Surrogate-model predictions for materials that may not exist (not calculations):

Calculations on ZnSnAs2(110) covered by YPd3(110) with ML-r2SCAN+rVV10 with HSE06 band edges (remark: this method failed a lab check) yield a barrier height ΦBn of 0.30 eV.

Calculations on the (10-10) ordered Sc0.6In0.4N surface (P-3m1) (from the bulk band edges) with ML-HSE06 yield an IP of 4.43 eV.

Calculations on Nb6Sb2WC3O27 (P-1) with ML-r2SCAN+rVV10 yield a formation energy from the elements of -2.29 eV atom⁻¹.

Calculations on the crystalline CdHf–a-HfO2 interface with ML-r2SCAN (remark: a learned potential made the glass) yield an unrelaxed work of adhesion of 2.89 J/m2.

With ML-r2SCAN+rVV10 with HSE06 band edges, we obtain for Ba5Ta4O15(0001) covered by Pt(111) (remark: this method failed a lab check) a barrier height ΦBn of 1.60 eV.

With ML-r2SCAN, we obtain for SrIrSi3O9 (P-6c2) (remark: without LO-TO splitting) a highest phonon wavenumber at q = 0 (without LO–TO splitting) of 1102 cm⁻¹.

Calculations on ThB2C (Pmma) with ML-r2SCAN yield a formation energy from the elements of -0.55 eV atom⁻¹.

With ML-r2SCAN+rVV10, we obtain for amorphous Hf57Sc43 oxynitride with 29% N (remark: a learned potential made the glass) a formation energy of -3.16 eV atom⁻¹.

With ML-r2SCAN+rVV10, we obtain for bilayer AsI3 (remark: this method failed a lab check) a separation work of 0.209 J/m2.

Calculations on Ga12Co5Au8 (R3m) with ML-r2SCAN, from the Fermi surface yield a ⟨ωp⟩ of 3.38 eV.

With ML-r2SCAN, we obtain for Rb2Ba2Na2ScF11 (Cmcm) a mh of 15.8 m₀.

With ML-RPBE, we obtain for the (110) Hf3Ti3PCO surface (C2/m) a RPBE adsorption energy of O of -3.05 eV.